Estimates, from a fitted model

Columns: ML-estimated bulk modulus B [gigapascals]; ML-estimated thermal expansion coefficient [10⁻⁶/K]; ML-estimated room-temperature thermal conductivity [W/(m K)]; ML-estimated modulus of rigidity [GPa]
CeIrGe5: 106, 12.2, 8.3, 48.1
Im-3m Nb0.77Mo0.23: 189, 7.2, 58, 47.1
TeAs3: 45.4, 15.7, 1.35, 23.1
I4/mmm RbFe2Sb2: 34.8, 25.6, 2.17, 18.0
Cl3C2: 9.0, 37.2, 2.08, 4.53
V2AuC: 210, 9.1, 20.5, 84
P63mc Mn2Pt3O8: 144, 6.8, 7.8, 53
LuHfTiW: 99, 7.2, 18.5, 41.6